According to ML-r²SCAN+rVV10 with HSE06 band edges, an IrO2(100) [P42/mnm] contact on Cu2CdGeTe4(001) [I-42m] (remark: this method failed a lab check) has a barrier height ΦBn of 0.3 eV.
At the ML-r²SCAN+rVV10 with HSE06 band edges level, Pnma PtGe(001) on R-3m MgCN2(11-20) (remark: this method failed a lab check) shows a barrier height ΦBn of 2.6 eV.
At the ML-r²SCAN+rVV10 with HSE06 band edges level, Fm-3m NdTe(100) on I-42d MgGeAs2(100) (remark: this method failed a lab check; 4f levels left out) shows a barrier height ΦBn of 0.7 eV.
According to ML-r²SCAN+rVV10 with HSE06 band edges, a TiTc(100) [Pm-3m] contact on Lu2O3(100) [Ia-3] (remark: this method failed a lab check) has a barrier height ΦBn of 1.5 eV.
At the ML-r²SCAN+rVV10 with HSE06 band edges level, a TiC(100) [Fm-3m] contact on Ba4Ta2O9(0001) [P63/m] (remark: this method failed a lab check) shows a barrier height ΦBn of 4.8 eV.
At the ML-r²SCAN+rVV10 with HSE06 band edges level, Fm-3m PtIn2(111) on P-3m1 CaMg2N2(0001) (remark: this method failed a lab check) shows a barrier height ΦBn of 2.3 eV.
At the ML-r²SCAN+rVV10 with HSE06 band edges level, an Au(111) [Fm-3m] contact on TlI(010) [Cmcm] (remark: this method failed a lab check) shows a barrier height ΦBn of 1.2 eV.
At the ML-r²SCAN+rVV10 with HSE06 band edges level, Pm-3m ErMg(111) on I4/mmm Sr4P2O(001) (remark: this method failed a lab check; 4f levels left out) shows a barrier height ΦBn of 0.0 eV.
According to ML-r²SCAN+rVV10 with HSE06 band edges, an ErMg(100) [Pm-3m] contact on Ga2O3(0001) [R-3c] (remark: this method failed a lab check; 4f levels left out) has a barrier height ΦBn of 0.1 eV.
According to ML-r²SCAN+rVV10 with HSE06 band edges, an AlTi4N3(0001) [P63/mmc] contact on CaF2(111) [Fm-3m] (remark: this method failed a lab check) has a barrier height ΦBn of 2.2 eV.
At the ML-r²SCAN+rVV10 with HSE06 band edges level, a Pt(100) [Fm-3m] contact on Li3Sb(111) [Fm-3m] (remark: this method failed a lab check) shows a barrier height ΦBn of 0.6 eV.
According to ML-r²SCAN+rVV10 with HSE06 band edges, a PtSb(10-11) [P63/mmc] contact on MnF2(101) [P42/mnm] (remark: this method failed a lab check) has a barrier height ΦBn of 2.7 eV.